Calculated results with some random noise added

According to approximate HSE06, the F_O-Si_La pair in A-La2O3 has a fixed-charge binding energy for F_O(+1) + Si_La(-1) → F_O–Si_La(0) of 0.46 eV. According to approximate HSE06, Re on W's site next to a vacancy of Se in 2H-WSe2 [P63/mmc] has a transition level above valence band (+1/0) of 0.43 eV. At the approximate HSE06 level, a vacancy of Al next to a vacancy of N in wurtzite AlN [P63mc] shows a +3/+2 ionization level above the VBM of 0.37 eV. According to approximate HSE06, the N_C-V_Si complex in 3C-SiC [F-43m] (remark: v_Si can rearrange into a lower defect) has a binding energy (positive if they attract) (N_C(+1) + v_Si(-1) + e⁻ → N_C–v_Si(-1)) of 2.35 eV.